Estimates, from a fitted model

# ML-estimated energy of formation [eV/atom]; ML-estimated room-temperature thermal conductivity [W/mK]; ML-estimated tensile modulus [GPa]; ML-estimated melting point T_m [kelvin]; ML-estimated bulk modulus [gigapascals]
Al₃Cl₁₁Pb, -1.69, 0.68, 14.6, 456, 12.7
Ta2Pd17, -0.26, 39, 188, 1715, 204
Ga₃Rh₅, -0.56, 17, 198, 1642, 203
GeS₀.₉₈I₀.₀₂, -0.35, 1.8, 48.9, 890, 34.6
SbSeCl (space group Pnma, orthorhombic), -0.56, 1.1, 28.7, 658, 25.4
SrSnF₆, -3.28, 2.7, 38.8, 1144, 23.4
CsPrF4, -3.94, 1.6, 53, 1222, 46.6
CdO₄Se, -1.09, 3.8, 71, 1045, 63
Te₃Tm₂, -1.51, 1.5, 58, 1809, 40.6
BiPt₃, -0.13, 6.1, 119, 1381, 188
NbSi₃, -0.45, 27, 331, 1965, 169
Ta₇N₃, -0.89, 24, 379, 2779, 293
ScBr₃, -1.99, 1.7, 25.9, 1009, 15.5
HfIr₂, -0.72, 12, 333, 2835, 272
Zn₃Fe (space group Pnma, orthorhombic), -0.04, 17, 139, 1083, 106
RbCd₃I₇, -0.87, 0.35, 17.3, 670, 12.7
Cs₂NaBCl₆, -1.92, 0.56, 19.5, 682, 16.6
CdO3, -0.53, 2.4, 74, 865, 74
La₅As₃, -1.30, 4.0, 86, 2060, 65
Sc₂Ti, -0.08, 14, 83, 1608, 67
Ca₄Br₆O, -2.54, 1.0, 35.9, 1039, 29.3
IrN₂, 0.24, 100, 514, 1667, 351
K₈Si₃SeBr₂₄, -1.31, 0.46, 16.0, 730, 13.7
LuAg2, -0.29, 75, 102, 1425, 87
NaDy2Te2I3, -1.54, 0.63, 29.5, 1221, 21.9
ZrSi₃ (space group I4/mmm, tetragonal), -0.54, 32, 233, 1726, 124
Dy₂MgI₂O₉, -2.14, 1.2, 107, 1414, 85
Sr₂Mg₂Fe₁₂O₂₂, -2.04, 4.8, 154, 1642, 151
Ni2SnO4 (space group Pnma), -1.56, 9, 196, 2014, 186
LaIn, -0.59, 13, 56, 1456, 48.7
ordered Ba₁.₅Sr₁.₅La₃PO₁₀, -3.45, 1.3, 118, 2105, 101
ZrCl₂.₂₉₆Br₀.₅₇₄ (space group P6₃/mcm, hexagonal), -1.94, 3.9, 26.8, 773, 16.9